The numbers that follow are not calculations or measurements: all are machine-learned estimates of what the specified method would give. Some random noise has been added.

The interface segregation energy that ML-r2SCAN assigns to one Bi atom in place of a host Si atom placed at the Ca-on-SiGe (110) interface (remark: an idealized interface) is -1.2 eV.
The ML-HSE06 data give the binding energy of the added interstitial for a vacancy with one C on neighbouring lattice sites in α-germanium after capturing the Cl_i defect (remark: all defects neutral) as 3.06 eV.
We consider the YCu$_2$/SiGe (001) heterointerface hosting Ga at a site normally held by Si (remark: an idealized interface), for which the ML-r2SCAN solute segregation energy (energy with the dopant at its preferred interface site less that with it in the semiconductor) is about -0.8 eV.
What does ML-HSE06 give for the pair binding energy (neutral pair from neutral constituents, energy cost of separating the pair) of Te on a lattice site next to a Nb interstitial defect in Ge (germanium)? 0.60 eV.
If you need the binding energy E_b (neutral pair from neutral constituents, > 0 is attractive) for the zirconium-selenium pair (Zr_i–Se_O) in ceria (cerium(IV) oxide) (Fm-3m), ML-HSE06 gives about -0.4 eV.
In ML-r2SCAN, the interfacial dopant segregation energy associated with the La (fcc)/Si (001) heterointerface hosting a single Ni interstitial (remark: an idealized interface) is -1.4 eV.
We consider an overlayer of La (111) on Al-ended Ti$_3$AlC$_2$ (0001) with 4.7 B atoms per square nanometre at the buried interface (remark: not checked against measurements), for which the ML-r2SCAN relaxed work of separation (impurity left on the energetically preferred surface) is 1.9 J m⁻².
The ML-HSE06 functional places the E_b (energy released on pairing) for neutral pair from neutral constituents for Ag on B's site next to interstitial Nb in BN (F-43m) at about 5.1 eV.
Going by ML-r2SCAN, the interfacial work of separation for Hf (0001)/Pd$_2$Si (11$\bar{2}$1) with 1.1e15 S atoms per square centimetre between film and substrate (remark: not checked against measurements) should be about 0.70 J m⁻².
In the case of the CuAu (101)/rock salt-structured TaN (110) boundary decorated with H at 0.58 monolayer coverage (remark: this method has passed no lab check, and failed one on pairs that react), the film-substrate work of separation (including relaxation, with the impurity remaining on the surface where it is more stable) from ML-r2SCAN+rVV10 is about 1.2 J m⁻².
[ML-HSE06] The binding energy (separated minus paired, all defects neutral) for monolayer MoSe$_2$ containing a single Sc adatom and substitutional Bi on the Se site as nearest neighbours is 1.1 eV.
Within the ML-r2SCAN approximation, the segregation energy (final minus initial energy as the dopant leaves the semiconductor interior for the best interface site) for a single C atom replacing Ge located at the Ge (110)/Hf$_3$Ge$_2$ boundary (remark: an idealized interface) takes the value -2.0 eV.
As for the In (101)/HfSiO$_4$ (101) stack with 1.1e15 atoms/cm² of Cl between the layers (remark: this method failed a lab check: a work of adhesion's change between two substrates), the relaxed work of separation (cost per unit area of detaching the film, with the impurity on the more favourable face) with ML-r2SCAN+rVV10 comes out at 0.9 J m⁻².
The ML-HSE06 number for the pair binding energy (neutral defects, positive if bound) of a Ga substitutional on Ti next to the Al interstitial in anatase TiO2 is 3.8 eV.
For the binding energy (positive if they attract) (between neutral defects) of the sodium–silver complex (Naᵢ–Agᵢ) in α-SnO, ML-HSE06 yields 0.6 eV.
Based on ML-r2SCAN, the work of separation (relaxed separated slabs minus the joined interface, per unit area, with the impurity on its preferred side) for TiN (001) on WC-ended W$_2$C (110) with Cl at 11.3 atoms per nm² between them (remark: not checked against measurements) is estimated at 1.4 J m⁻².
For Sb on P's site next to Te on P's site in zinc-blende InP (F-43m), the complex binding energy (positive means attraction) for neutral defects expected from ML-HSE06 is 0.35 eV.
